{"compound": "Lu3Mg3Si6B2N15", "space_group": "No. 8", "method": "ML-r2SCAN", "mh* [m₀]": 2.23}
{"compound": "Ge4BTe2AuS14", "space_group": "No. 4", "method": "ML-r2SCAN+rVV10", "mh* [m₀]": 2.86}
{"compound": "C10H10Sb2NaO4ReS2", "space_group": "No. 2", "method": "ML-r2SCAN+rVV10", "mh* [m₀]": 9.0}
{"compound": "ZnCrNiSb2F17", "space_group": "Cm", "method": "ML-r2SCAN+U+rVV10", "mh* [m₀]": 29.8}